Machine-learning estimates, not calculations

## m-HfO<sub>2</sub>, complex of Y on the Hf site and S on the O site
ML-HSE06 results
binding energy E<sub>b</sub> (positive means attraction) for Fermi level at the host's own trapped hole's level: 1.39 eV

## 4H-SiC [No. 186], complex of F in an interstitial position and Al on the Si site
ML-predicted HSE06 results
binding energy E<sub>b</sub> (positive means attraction) for E<sub>F</sub> at the CBM: -0.27 eV